| Crystal | Symmetry | Functional | Remark | Result |
|---|---|---|---|---|
| CaLa2MgSi2Rh2 | P4/mmm, no. 123 | ML-DFT-r2SCAN | - | predicted Eg^SOC 0.0 eV |
| Tb3Ni7Sb2 | Cmmm, no. 65 | ML-DFT-r2SCAN | 4f moments left out | net spin moment 0.00 μB/atom |
| Li2Rh3CuSn4 | P-4m2, no. 115 | ML-DFT-r2SCAN | - | unscreened intraband plasma energy 5.1 eV |
| La2Pt6Sm | R-3m, no. 166 | ML-DFT-r2SCAN | - | B/G 3.2 |
| Sr2MnGa3Ge4 | P3m1, no. 156 | ML-DFT-r2SCAN | - | reflectivity at 550 nm 50 % |
| Ca2MgH6 | Fm-3m, no. 225 | ML-DFT-r2SCAN | - | shear sound velocity 4.6 km s⁻¹ |
| Sc2Ni3Ga5 | Cmc2_1, no. 36 | ML-DFT-r2SCAN | - | unscreened intraband plasma energy 3.7 eV |
| Sr3La3Mn2Cu3O15 | Pmmm, no. 47 | ML-r²SCAN+U | - | reflectivity at 650 nm 20 % |